Machine-learning estimates, not calculations

At the ML-predicted HSE06 level, the nearest-neighbour pair of Li at an interstitial site and substitutional Zr on the Si site in β-Si3N4 (remark: shallow levels aren't counted) shows a location of ε(-2/-3) above the valence band edge of 5.63 eV.

At the estimated HSE06 level, the nearest-neighbour pair of substitutional Mo on the Ge site and a vacant O site in quartz-type GeO2 (remark: shallow levels aren't counted) shows a distance of the +2/+1 level below the conduction band of 2.87 eV.

At the ML-predicted HSE06 level, Fe substituting for Zn paired with a Re atom occupying a Zn site in zincite (ZnO) shows a binding energy (positive if they attract) (Fe_Zn(+1) + Re_Zn(+3) → Fe_Zn–Re_Zn(+4)) of -1.27 eV.

According to ML-r2SCAN, Bi_i(-1) in monoclinic HfO2 has an energy barrier for diffusion (excluding formation) of 1.8 eV.